Output of a DFT surrogate for known or invented materials (not first-principles results).

Q: What does ML-r2SCAN+rVV10 give for F-43m SiC(100) on I4/mcm KN3(001)?
A: The interface dipole is 1.57 eV.

Task: estimate the ML-r2SCAN+rVV10 result for the tetragonal BaSrTi2O6(100) [perovskite (110)]/rhombohedral Bi2Se3(0001) interface.
Answer: interface dipole -0.04 eV

Task: estimate the ML-r2SCAN+rVV10 result for the pyrite-type PdAs2(110)/rhombohedral BiFeO3(11-20) interface.
Answer: interface dipole -0.08 eV

Task: estimate the ML-r2SCAN+rVV10 result for the face-centered cubic Ag(100)/rhombohedral Ga2O3(10-11) interface.
Answer: interface dipole -0.98 eV

Task: estimate the ML-r2SCAN+rVV10 result for the defect chalcopyrite ZnIn2Se4(100)/rhombohedral Ca2PI(10-11) interface.
Answer: interface dipole 1.13 eV

Q: What does ML-r2SCAN+rVV10 give for the tetragonal TaP(101)/tetragonal AgGaSe2(110) interface?
A: The interface dipole is -0.10 eV.

Task: estimate the ML-r2SCAN+rVV10 result for the hexagonal AlN(11-20)/orthorhombic Cs2S3(010) interface.
Answer: interface dipole 2.00 eV

Q: What does ML-r2SCAN+rVV10 give for the cubic BAs(110)/orthorhombic CaH2(001) interface?
A: The interface dipole is 2.20 eV.